Surrogate-model predictions for known or invented materials (not calculations).

As10F16 in P-421c / ML-r2SCAN+rVV10 shifted to the HSE06 gap / onset of direct absorption at 10 per μm: 2.83 eV
SnMnTl2Cl6 in P-1 / ML-r2SCAN+U+rVV10 shifted to the HSE06 gap / onset of direct absorption at 10 per μm: 3.91 eV
LuNaTl2F6 in Fm-3m / ML-r2SCAN shifted to the HSE06 gap / onset of direct absorption at 10 per μm: 5.91 eV
AlCsH5P3O12 in P1 / ML-r2SCAN shifted to the HSE06 gap / onset of direct absorption at 10 per μm: 9.36 eV
SnKTb3Se7 in P63 / ML-r2SCAN shifted to the HSE06 gap / onset of direct absorption at 10 per μm: 2.98 eV
NdBaNaGe3O9 in P212121 / ML-r2SCAN shifted to the HSE06 gap / onset of direct absorption at 10 per μm: 6.40 eV
CsSr2YF8 in P2/m / ML-r2SCAN+rVV10 shifted to the HSE06 gap / onset of direct absorption at 10 per μm: 9.58 eV
KBa2O5P in I4/mcm / ML-r2SCAN shifted to the HSE06 gap / onset of direct absorption at 10 per μm: 6.46 eV
HfAg2F6 in P42/mnm / ML-r2SCAN shifted to the HSE06 gap / onset of direct absorption at 10 per μm: 6.87 eV
C12H8N6 in P21/c / ML-r2SCAN+rVV10 shifted to the HSE06 gap / onset of direct absorption at 10 per μm: 3.54 eV
K6BaFeNi9F30 in C2/m / ML-r2SCAN+U shifted to the HSE06 gap / onset of direct absorption at 10 per μm: 3.51 eV
NaScMn2F8 in P-1 / ML-r2SCAN+rVV10 shifted to the HSE06 gap / onset of direct absorption at 10 per μm: 7.30 eV